Estimates, from a fitted model

# ML-estimated ε_∞; ML-estimated thermal conductivity [W/(m K)]
Cd0.84Zn0.16As2 11, 1.6
In0.37Ga0.63N 5.6, 34
CsCd2I4Cl 3.7, 0.33
NaC3 3.2, 14
ZnBi0.31Sb1.69Te4 26, 0.68
OCl3 3.5, 1.5
MnBi0.32Sb1.68Te4 30, 1.1
In0.13Al0.64AsGa0.23 9, 7.2
BaCr2S4 (Fd-3m) 6.9, 2.1
La2Dy2Al2Ru2O13 5.2, 2.8
Ce2Ga3Sb2P3 14, 2.4
CuMoSe4 11, 2.7
HgAs2Se4 11, 0.70
Al0.1025B0.3075In0.05Ga0.54N 4.7, 8
La2SiBaO6 3.8, 2.2
EuCd2Te3 8, 1.1
TbGdO3 4.2, 2.2
Al0.1164In0.0036Ga0.38La0.5As 13, 1.6